# Properties predicted by machine learning for real and hypothetical materials

Calculations on Sc$_2$GeO$_5$ (space group No. 62) (300 K) with ML-r²SCAN yield a median τ of heat-carrying phonons of 7.1 ps.

With ML-r²SCAN+rVV10, we obtain for CsSmS$_2$ (cesium samarium sulfide) (space group No. 166) (300 K) a median τ of heat-carrying phonons of 12.8 ps.

Calculations on Sr$_6$Dy$_6$HfO$_{17}$ (strontium dysprosium hafnium oxide) (space group No. 62) (300 K) with ML-r²SCAN yield a median τ of heat-carrying phonons of 11.2 ps.

With ML-r²SCAN+U, we obtain for CoMn$_2$F$_6$ (cobalt manganese fluoride) (space group No. 136) (300 K) a median τ of heat-carrying phonons of 4.9 ps.

With ML-r²SCAN+rVV10, we obtain for Na$_8$ThSb$_4$ (sodium thorium antimonide) (space group No. 227) (300 K) a median τ of heat-carrying phonons of 12.1 ps.

Calculations on MnSbS3 (space group P-1) (at 300 K) with ML-r²SCAN+rVV10 yield a median τ of heat-carrying phonons of 6.0 ps.

With ML-r²SCAN, we obtain for K2GdF5 (space group Pnma) (at 300 K) a median τ of heat-carrying phonons of 4.8 ps.

With ML-r²SCAN, we obtain for C$_7$H$_{11}$KO$_9$S (space group No. 2) (300 K) a median τ of heat-carrying phonons of 2.92 ps.

Calculations on As$_2$OSe$_2$ (space group No. 12) (300 K) with ML-r²SCAN+rVV10 yield a median τ of heat-carrying phonons of 5.4 ps.

With ML-r²SCAN+U, we obtain for ScGaCr$_2$O$_6$ (scandium gallium chromium oxide) (space group No. 146) (300 K) a median τ of heat-carrying phonons of 15.8 ps.

Calculations on RaSr$_7$PtTi$_7$O$_{24}$ (space group No. 160) (300 K) with ML-r²SCAN+U yield a median τ of heat-carrying phonons of 1.22 ps.

With ML-r²SCAN+U, we obtain for Fe$_3$OCl$_5$ (space group No. 12) (300 K) a median τ of heat-carrying phonons of 6.8 ps.

Calculations on Rb2Cu3Sn2As3S17 (space group Imm2) (at 300 K) with ML-r²SCAN+rVV10 yield a median τ of heat-carrying phonons of 3.64 ps.

With ML-r²SCAN, we obtain for Y$_7$ZrNb$_8$O$_{32}$ (yttrium zirconium niobium oxide) (space group No. 1) (300 K) a median τ of heat-carrying phonons of 6.4 ps.

Calculations on LiAl(SeO$_4$)$_2$ (space group No. 81) (300 K) with ML-r²SCAN yield a median τ of heat-carrying phonons of 2.93 ps.

Calculations on SrNi$_2$(SbO$_4$)$_2$ (space group No. 2) (300 K) with ML-r²SCAN+U yield a median τ of heat-carrying phonons of 6.4 ps.

Calculations on CsKMg$_2$As$_3$Se$_3$ (space group No. 1) (300 K) with ML-r²SCAN+rVV10 yield a median τ of heat-carrying phonons of 6.0 ps.

With ML-r²SCAN, we obtain for InOCl (space group No. 14) (300 K) a median τ of heat-carrying phonons of 8.7 ps.

Calculations on Sr$_3$SSe$_2$ (space group No. 164) (300 K) with ML-r²SCAN+rVV10 yield a median τ of heat-carrying phonons of 14.1 ps.

With ML-r²SCAN, we obtain for YCuMgS3 (space group P21/m) (at 300 K) a median τ of heat-carrying phonons of 7.9 ps.

Calculations on RhAsS (space group P213) (at 300 K) with ML-r²SCAN yield a median τ of heat-carrying phonons of 34.5 ps.

Calculations on Ca$_5$Ta$_2$Nb$_2$O$_{15}$ (calcium tantalum niobium oxide) (space group No. 13) (300 K) with ML-r²SCAN yield a median τ of heat-carrying phonons of 5.0 ps.

Calculations on Li$_3$TiV$_2$O$_6$ (lithium titanium vanadium oxide) (space group No. 2) (300 K) with ML-r²SCAN+U yield a median τ of heat-carrying phonons of 3.92 ps.

Calculations on Ca4V2O9 (space group P21/m) (at 300 K) with ML-r²SCAN+U yield a median τ of heat-carrying phonons of 2.56 ps.